# ML estimates for real and hypothetical materials

We ran ML-r²SCAN+rVV10 on CuMnPd4 (space group P-421m) and found that its shear modulus is 57 GPa. When rhombohedral Rb₂Nb₁₂GaO₁₈ (space group R-3m) is calculated with ML-DFT-r2SCAN, the shear modulus is 91 GPa. When orthorhombic BiTe₃ (space group Cmcm) is calculated with ML-DFT-r2SCAN, the shear modulus is 11.4 GPa. When Cu3Ni2RhO6 (space group C2/m) is calculated with ML-r²SCAN+U, the shear modulus is 46.0 GPa. We ran ML-r²SCAN+U on orthorhombic PbTiO₃ (lead(II) titanate) (space group Imma) and found that its shear modulus is 78 GPa. When monoclinic C₆O₃N₆ (space group P2₁/m) is calculated with ML-r²SCAN+rVV10, the shear modulus is 6.3 GPa. When tetragonal Ti₄PdAg (space group P4/mmm) is calculated with ML-DFT-r2SCAN, the shear modulus is 54 GPa. When trigonal Pt₃Zn₂Ge (space group P-3m1) is calculated with ML-DFT-r2SCAN, the shear modulus is 25.9 GPa. When cubic Rb₄SrU₃O₁₂ (space group Im-3m) is calculated with ML-DFT-r2SCAN, the shear modulus is 50 GPa. We ran ML-r²SCAN+rVV10 on orthorhombic Ba₂ZnSnS₅ (space group Cmc2₁) and found that its shear modulus is 22.4 GPa. We ran ML-r²SCAN+rVV10 on Y4AlGa3As8 (space group P3m1) and found that its shear modulus is 39.0 GPa. We ran ML-DFT-r2SCAN on monoclinic Ba₅Ca₄Mg₃B₉W₃ (space group P2₁/m) and found that its shear modulus is 17.9 GPa.